# A fitted model's guesses for possibly hypothetical materials (not calculations)

compound  symmetry  system  method  barrier height for migration [eV]
Mg3Y2S6  P21/m, no. 11  sulfur vacancy diffusion, ion charge: -2, path: the easiest  ML-r²SCAN on a learned potential's paths  1.24
Cu4Fe13Lu2Ge3  P-1, no. 2  copper vacancy diffusion, path: the easiest  ML-r²SCAN on a learned potential's paths  1.01